crystal & symmetry & system & functional & remark & ionization potential (IP) [eV] \\
\hline
O2Sb2Te & P2_1/c & (010) surface & ML-r2SCAN+rVV10 & - & 4.94 \\
TmSbO4 & P2/c & (010) surface & ML-r²SCAN & 4f levels left out & 7.99 \\